Surrogate-model predictions

Fm-3m ThSe(100) on Cmcm VB(010) by ML-estimated r²SCAN+rVV10 → work of separation 2.6 J/m²
Na3AgO2 (001) [Ibam] with a ScRh3 (100) [Pm-3m] overlayer by ML-estimated r²SCAN+rVV10 (remark: this method failed a lab check: work of separation) → work of separation 1.3 J/m²
LiC (101) [Immm] with an Ag (111) [Fm-3m] overlayer by ML-estimated r²SCAN+rVV10 (remark: this method failed a lab check: work of separation) → work of separation 0.5 J/m²
Li3Sb (111) [Fm-3m] with a TiSi2 (001) [Fddd] overlayer by ML-estimated r²SCAN+rVV10 (remark: this method failed a lab check: work of separation) → work of separation 1.3 J/m²
Cu2ZnSiTe4 (001) [I-42m] with a CuAl (001) [C2/m] overlayer by ML-estimated r²SCAN+rVV10 (remark: this method failed a lab check: work of separation) → work of separation 1.5 J/m²
TbMg (100) [Pm-3m] with an Y3Ge5 (011) [Fdd2] overlayer by ML-estimated r²SCAN+rVV10 → work of separation 2.3 J/m²
LiZnP (110) [F-43m] with a Mo (110) [Im-3m] overlayer by ML-estimated r²SCAN+rVV10 (remark: this method failed a lab check: work of separation) → work of separation 2.6 J/m²
Zr3AlN (021) [Cmcm] with a Nb (110) [Im-3m] overlayer by ML-estimated r²SCAN+rVV10 → work of separation 4 J/m²